These calculated values have been blurred a little, so none is exact.

The predicted CBO (In0.5Al0.5P0.4375Sb0.5625 − AlSb) for the junction between AlSb and In0.5Al0.5P0.4375Sb0.5625, strained to GaSb (001), using approximate HSE06 with spin–orbit coupling, is -0.4 eV.
When the junction between InxGa1−xP (x = 0.9375) and In0.8125Ga0.1875As0.0625P0.9375, strained to InP (001) is treated with approximate HSE06 with spin–orbit coupling, the CBO (In0.8125Ga0.1875As0.0625P0.9375 − In0.9375Ga0.0625P) is about 0.2 eV.
The CBO (In0.75Ga0.25P − In0.125Ga0.875As0.125P0.875) that approximate HSE06 with spin–orbit coupling assigns to In0.125Ga0.875As0.125P0.875/In0.75Ga0.25P on GaAs(001) is -0.2 eV.
The approximate HSE06 with spin–orbit coupling data give the CBO (In0.9375Ga0.0625As0.875P0.125 − GaP0.375Sb0.625) for the junction between GaP1−xSbx (x = 0.625) and In0.9375Ga0.0625As0.875P0.125, strained to In0.625Ga0.375As (001) as about -0.63 eV.
The predicted CBO (GaN − Al0.5Ga0.5N) for the junction between AlxGa1−xN (x = 0.5) and GaN, strained to GaN (10−10), using approximate HSE06 with spin–orbit coupling, is about -0.65 eV.
Using approximate HSE06 with spin–orbit coupling, we find that the CBO (ZnSe0.875Te0.125 − Zn0.3125Cd0.5Mg0.1875S) for the junction between Zn0.3125Cd0.5Mg0.1875S and ZnSe1−xTex (x = 0.125), strained to ZnSe0.9375Te0.0625 (001) is 0.5 eV.
Next is the junction between In0.1875Al0.5625Ga0.25P and AlAs1−xPx (x = 0.4375), strained to AlAs0.4375P0.5625 (001), where approximate HSE06 with spin–orbit coupling puts the CBO (AlAs0.5625P0.4375 − In0.1875Al0.5625Ga0.25P) at -0.38 eV.
The approximate HSE06 with spin–orbit coupling value of the CBO (InAs0.4375P0.5625 − In0.5Ga0.5As) for the junction between InxGa1−xAs (x = 0.5) and InAs1−xPx (x = 0.5625), strained to InP (001) is -0.09 eV.
Our approximate HSE06 with spin–orbit coupling estimate of the CBO (Al0.1875Ga0.8125As − Al0.625Ga0.375As0.875Sb0.125) for the junction between Al0.625Ga0.375As0.875Sb0.125 and AlxGa1−xAs (x = 0.1875), strained to GaAs (001) is 0.0 eV.
Property: CBO (In0.8125Ga0.1875P − In0.9375Al0.0625P); system: the junction between InxAl1−xP (x = 0.9375) and InxGa1−xP (x = 0.8125), strained to InP (001); approximate HSE06 with spin–orbit coupling value: about 0.1 eV.
In this work, the CBO (GaN − Al0.5625Ga0.4375N) for the junction between AlxGa1−xN (x = 0.5625) and GaN, strained to Al0.5625Ga0.4375N (0001) at the approximate HSE06 with spin–orbit coupling level is about -0.6 eV.
With exchange and correlation described by approximate HSE06 with spin–orbit coupling, the CBO (InAs0.1875P0.8125 − InAs0.9375P0.0625) for the junction between InAs1−xPx (x = 0.0625) and InAs1−xPx (x = 0.8125), strained to GaSb (110) is about 0.32 eV.
The approximate HSE06 with spin–orbit coupling data give the CBO (In0.75Ga0.25As0.375Sb0.625 − GaSb) for the junction between GaSb and In0.75Ga0.25As0.375Sb0.625, strained to GaSb (110) as -0.46 eV.
For the CBO (Ge − Si0.84375Ge0.15625) for Si0.84375Ge0.15625/Ge on Ge(110), the approximate HSE06 with spin–orbit coupling value is 0.4 eV.
In the approximate dielectric-dependent hybrid with spin–orbit coupling description of the junction between AgNbO3 and BaxCa1−xTiO3 (x = 0.5), strained to SrTiO3 (001) (remark: this method failed a lab check: barrier for electrons), the CBO (Ba0.5Ca0.5TiO3 − AgNbO3) is about 0.65 eV.
The short answer is that the approximate dielectric-dependent hybrid with spin–orbit coupling CBO (KTaO3 − LaAl0.5Sc0.5O3) for the junction between LaAlxSc1−xO3 (x = 0.5) and KTaO3, strained to SrTiO3 (001) (remark: this method failed a lab check: barrier for electrons) is -2.80 eV.
The value we adopt for the approximate HSE06 with spin–orbit coupling CBO (Zn0.6875Mg0.3125Te − GaSb) of the junction between GaSb and ZnxMg1−xTe (x = 0.6875), strained to GaSb (110) (remark: this method failed a lab check: barrier for electrons) is about 0.71 eV.
For the CBO (AlAs0.625Sb0.375 − In0.4375Ga0.5625As) of the junction between InxGa1−xAs (x = 0.4375) and AlAs1−xSbx (x = 0.375), strained to In0.8125Ga0.1875P (001), approximate HSE06 with spin–orbit coupling yields about 0.9 eV.
